Y2CdSe4 (space group Pnma), neutral selenium vacancy (V_{Se}), Se-rich chemical potentials | ML-r2SCAN+rVV10 | formation enthalpy: 3.35 eV